Compound	Method	Remark	Electron barrier [eV]
monolayer PtSe2 on PdLa2	ML-r²SCAN+rVV10 with HSE06 band edges	this method failed a lab check	1.17
single-layer BiOI on a 1T-TaSe₂ electrode	ML-r²SCAN+rVV10 with HSE06 band edges	this method failed a lab check	0.20
monolayer SnS on TiTe2	ML-r²SCAN+rVV10 with HSE06 band edges	this method failed a lab check	1.72
single-layer PtSe₂ on a Ru(0001) electrode	ML-r²SCAN+rVV10 with HSE06 band edges	this method failed a lab check	1.13
single-layer SnSe₂ on a Cu(110) electrode	ML-r²SCAN+rVV10 with HSE06 band edges	this method failed a lab check	0.22
single-layer GaTe on a CoSi₂(111) electrode	ML-r²SCAN+rVV10 with HSE06 band edges	this method failed a lab check	1.27
single-layer GeSe on a Ti₂CCl₂ electrode	ML-r²SCAN+rVV10 with HSE06 band edges	this method failed a lab check	1.42
single-layer WSSe (S side down) on a VTe₂ electrode	ML-r²SCAN+rVV10 with HSE06 band edges	this method failed a lab check	0.84
single-layer SnS on a Rh(110) electrode	ML-r²SCAN+rVV10 with HSE06 band edges	this method failed a lab check	0.74
monolayer PdSe2 on TiS2	ML-r²SCAN+rVV10 with HSE06 band edges	this method failed a lab check	1.77
single-layer PtS₂ on a Nb(110) electrode	ML-r²SCAN+rVV10 with HSE06 band edges	this method failed a lab check	1.89
single-layer GeSe on a PdBi₂ electrode	ML-r²SCAN+rVV10 with HSE06 band edges	this method failed a lab check	0.73
monolayer ZrNCl on Fe(110)	ML-r²SCAN+rVV10 with HSE06 band edges	this method failed a lab check	0.07
single-layer SnSe₂ on a Mo(100) electrode	ML-r²SCAN+rVV10 with HSE06 band edges	this method failed a lab check	0.29
monolayer BiOBr on TiC(100)	ML-r²SCAN+rVV10 with HSE06 band edges	this method failed a lab check	-0.20
single-layer α-In₂Se₃ (octahedral In down) on an IrO₂(110) electrode	ML-r²SCAN+rVV10 with HSE06 band edges	this method failed a lab check	0.13
single-layer ZrNCl on a Sn(100) electrode	ML-r²SCAN+rVV10 with HSE06 band edges	this method failed a lab check	0.19
single-layer PdS₂ on an Ag(100) electrode	ML-r²SCAN+rVV10 with HSE06 band edges	this method failed a lab check	0.45
monolayer GeS on Nb2CS2	ML-r²SCAN+rVV10 with HSE06 band edges	this method failed a lab check	2.15
monolayer MoSi2N4 on RuO2(110)	ML-r²SCAN+rVV10 with HSE06 band edges	this method failed a lab check	1.49
single-layer BiOBr on a Rh(111) electrode	ML-r²SCAN+rVV10 with HSE06 band edges	this method failed a lab check	-0.33
monolayer WS2 on Ti2CCl2	ML-r²SCAN+rVV10 with HSE06 band edges	this method failed a lab check	0.94
single-layer WSSe (S side down) on a CoSi₂(111) electrode	ML-r²SCAN+rVV10 with HSE06 band edges	this method failed a lab check	1.10
single-layer SnO on a Cu(100) electrode	ML-r²SCAN+rVV10 with HSE06 band edges	this method failed a lab check	1.59
single-layer SnS on a RuAl(110) electrode	ML-r²SCAN+rVV10 with HSE06 band edges	this method failed a lab check	0.93
single-layer PdS₂ on a Ti₃C₂Cl₂ electrode	ML-r²SCAN+rVV10 with HSE06 band edges	this method failed a lab check	0.64
single-layer PdS₂ on an Ir(111) electrode	ML-r²SCAN+rVV10 with HSE06 band edges	this method failed a lab check	0.75
single-layer MoSe₂ on a Fe(100) electrode	ML-r²SCAN+rVV10 with HSE06 band edges	this method failed a lab check	0.53
single-layer InSe on a HfTe₂ electrode	ML-r²SCAN+rVV10 with HSE06 band edges	this method failed a lab check	0.81
monolayer Bi2Se3 on Tl(10-10)	ML-r²SCAN+rVV10 with HSE06 band edges	this method failed a lab check	-0.88
monolayer GeS on PdTe2	ML-r²SCAN+rVV10 with HSE06 band edges	this method failed a lab check	1.44
single-layer PtS₂ on a Mg(101̄0) electrode	ML-r²SCAN+rVV10 with HSE06 band edges	this method failed a lab check	1.13